Estimated by a model fitted to DFT

{"formula": "HZO", "sg": "Pc, No. 7", "case": "Ag_Zr-Mn_Hf, chemically ordered alloy", "xc": "ML-estimated hybrid DFT (HSE06)", "remark": "shallow levels aren't counted", "transition level above valence band (-5/-6) [eV]": 5.25}
{"formula": "4H-SiC", "sg": "P63mc", "case": "Ti on Si's site next to interstitial C", "xc": "surrogate hybrid DFT (HSE06)", "remark": "shallow levels aren't counted", "transition level above valence band (0/-1) [eV]": 2.22}